Estimates, from a fitted model

ML-estimated static dielectric constant:
SrHf0.2Zr0.8O3: 35
tetragonal MgCl0.02F1.98 (P42/mnm, No. 136): 5.3
YMg2O4: 13
Li4La2O5: 24
Ti0.25Zr0.25Hf0.25Sn0.23Pd0.02O2: 28
orthorhombic NbBi4BrO8 (Pna21, No. 33): 62
WBr4O: 7.7
Ba3SbBTe0.05O2.95: 13